ML estimates for materials that may not exist:

We ran ML-r2SCAN+rVV10 on glassy Te0.72Ti0.28O2 (remark: a learned potential made the glass) and found that its dens. is 5.14 g/cm^3. When glassy Si0.76Ta0.14Li0.1O1.92 is calculated with ML-r2SCAN+rVV10 (remark: a learned potential made the glass), the dens. is 3.06 g/cm^3. We ran ML-DFT (r2SCAN) on melt-quenched amorphous Al7Ca5Fe84Y4 (remark: a learned potential made the glass) and found that its dens. is 6.53 g/cm^3. When glassy Ca34Se66 is calculated with ML-r2SCAN+rVV10 (remark: a learned potential made the glass), the dens. is 4.00 g/cm^3. We ran ML-r2SCAN+rVV10 on glassy Ga0.41Sn0.27In0.2Zn0.12O1.575 (remark: a learned potential made the glass) and found that its dens. is 6.09 g/cm^3. When glassy Zr0.61Al0.23Ge0.16O1.885 is calculated with ML-r2SCAN+rVV10 (remark: a learned potential made the glass), the dens. is 4.90 g/cm^3. We ran ML-r2SCAN+rVV10 on amorphous Bi81Si14Sr5 oxide (remark: a learned potential made the glass) and found that its dens. is 7.66 g/cm^3. We ran ML-r2SCAN+rVV10 on glassy Si0.49Ca0.45Na0.06O1.46 (remark: a learned potential made the glass) and found that its dens. is 2.77 g/cm^3. When melt-quenched amorphous Co45Mo23Nb17Ta15 is calculated with ML-DFT (r2SCAN) (remark: a learned potential made the glass), the dens. is 10.74 g/cm^3. We ran ML-r2SCAN+rVV10 on glassy Zr0.82Ta0.18O2.09 (remark: a learned potential made the glass) and found that its dens. is 6.08 g/cm^3. When glassy Zn0.75Ge0.14Al0.11O1.195 is calculated with ML-r2SCAN+rVV10 (remark: a learned potential made the glass), the dens. is 5.05 g/cm^3. When glassy Ga10Sb29Te61 is calculated with ML-r2SCAN+rVV10 (remark: a learned potential made the glass), the dens. is 5.70 g/cm^3. When glassy Si0.77Y0.19Al0.04O1.885 is calculated with ML-r2SCAN+rVV10 (remark: a learned potential made the glass), the dens. is 2.85 g/cm^3. We ran ML-r2SCAN+rVV10 on glassy Ag10Ge32Se47Te11 (remark: a learned potential made the glass) and found that its dens. is 5.14 g/cm^3. When glassy Ge33S37Te30 is calculated with ML-r2SCAN+rVV10 (remark: a learned potential made the glass), the dens. is 4.09 g/cm^3. We ran ML-r2SCAN+rVV10 on glassy Hf0.37Zr0.32Y0.25Ti0.06O1.875 (remark: a learned potential made the glass) and found that its dens. is 6.85 g/cm^3. When glassy Hf0.59Y0.41OxNy (N/(N+O) = 0.23) is calculated with ML-r2SCAN+rVV10 (remark: a learned potential made the glass), the dens. is 7.84 g/cm^3. We ran ML-DFT (r2SCAN) on melt-quenched amorphous C3Co88P9 (remark: a learned potential made the glass) and found that its dens. is 8.48 g/cm^3. When glassy Zr0.36Sc0.35Hf0.29O1.825 is calculated with ML-r2SCAN+rVV10 (remark: a learned potential made the glass), the dens. is 6.22 g/cm^3. When amorphous Ni35Ti26Sc23B16 oxide is calculated with ML-r2SCAN+rVV10 (remark: a learned potential made the glass), the dens. is 4.05 g/cm^3. We ran ML-r2SCAN+rVV10 on amorphous W58Hf42 oxide (remark: a learned potential made the glass) and found that its dens. is 6.54 g/cm^3. When glassy Zr0.37Al0.33Ta0.3O1.985 is calculated with ML-r2SCAN+rVV10 (remark: a learned potential made the glass), the dens. is 5.81 g/cm^3. We ran ML-DFT (r2SCAN) on melt-quenched amorphous B39Co44Fe17 (remark: a learned potential made the glass) and found that its dens. is 7.52 g/cm^3. We ran ML-DFT (r2SCAN) on glassy Co15Fe76Te9 (remark: a learned potential made the glass) and found that its dens. is 7.76 g/cm^3.